cubic In2O3(110)/hexagonal CdS(10-10) heterojunction by ML-r²SCAN+rVV10 with HSE06 band edges → valence band step from CdS to In2O3 -1.0 eV
interface of Hg0.5Zn0.5S0.0625Se0.4375Te0.5 with MgS0.125Se0.625Te0.25 on ZnTe(001) by ML-HSE06 + SOC (remark: this method failed a lab check) → conduction band step from Hg0.5Zn0.5S0.0625Se0.4375Te0.5 to MgS0.125Se0.625Te0.25 1.3 eV
Sr–Sb–Se–S glass (34 at.% Sr, 21 at.% Sb, 17 at.% Se and 28 at.% S) by ML-r²SCAN+rVV10 (remark: a learned potential made the glass) → gravimetric density 4.6 g cm⁻³
Cs10Zr2As3P3 [P-1] by ML-DFT (r2SCAN) → average LTC at 300 K excluding isotope scattering, from r2SCAN Boltzmann transport calculations 0.29 W/m·K
rhombohedral Bi(01-12) deposited on hexagonal BaAgP(0001) by ML-r²SCAN+rVV10 (remark: this method failed a lab check) → work of separation 0.7 J/m^2
SiGe(001) with a Ti3Pt overlayer by ML-r²SCAN with HSE06 band edges (remark: this method failed a lab check) → n-type Schottky barrier height 0.5 eV
ZnSiP2 [I-42d], Si_Zn–Zn_Si double antisite, charge: 0 by ML-DFT (r2SCAN) → E_f (close antisite pair) 1.2 eV
Cu2CdSiSeS3 [Cm], Li incorporated on the Cd sublattice by ML-r²SCAN with HSE06 band edges (remark: further charges may be stable) → (0/-1) acceptor level above the valence band 0.1 eV
K8Li12U5O25 [I4/m] by ML-r²SCAN+U → hole effective mass 7 mₑ
Mn5Rh [Amm2], Mn and Rh on each other's sites, charge: 0 by ML-DFT (r2SCAN) → E_f (close antisite pair) 0.2 eV
H-terminated diamond(001) with a PtCoO2 overlayer by ML-DFT (r2SCAN) → interfacial energy -0.1 J/m^2
Ga0.44Sn0.34Zn0.22Ox glass by ML-r²SCAN+rVV10 (remark: a learned potential made the glass) → Young's modulus 119 GPa
cubic BN(100) deposited on rhombohedral Bi(0001), coincidence cell 4 by ML-r²SCAN+rVV10 (remark: this method failed a lab check) → work of separation 0.6 J/m^2
Pr3SnSb [Pm-3m] by ML-r²SCAN+rVV10 → shear modulus 30 GPa
amorphous Si63Ca26Zr11 oxide by ML-r²SCAN+rVV10 (remark: a learned potential made the glass) → formation energy per atom -3.2 eV atom⁻¹
(0 1 0) LaPdGa surface [Cmcm] by ML-DFT (r2SCAN) → E_vac − E_F 2.6 eV
Ni2Sn3O8 [P3m1] by ML-DFT (r2SCAN) → predicted band gap 0.9 eV
CaPd7Bi2 [I4/mmm] by ML-DFT (r2SCAN) → ρ(300 K) 13 μΩ·cm
RbNaZrO3 [C2/c], Rb migration by the vacancy mechanism, charge: 3, path: the easiest by ML-r²SCAN on a learned potential's paths → E_m 0.7 eV
Y2ScBi6Sb3S18 [P21/m], Bi_Y–Y_Bi double antisite, charge: 0 by ML-r²SCAN+rVV10 → E_f (close antisite pair) 0.0 eV
(2 1 0) PrTmMgCoSn4 surface [P21/m] by ML-DFT (r2SCAN) → E_vac − E_F 3.9 eV
TlCa2MoO6 [P-31c] by ML-hybrid DFT (HSE06) → predicted band gap 1.2 eV
Ta0.41Ti0.4La0.19Ox glass by ML-r²SCAN+rVV10 (remark: a learned potential made the glass) → gravimetric density 6.2 g cm⁻³
LuBiO3 [R3c] by ML-DFT (r2SCAN) → m_e* 0.8 mₑ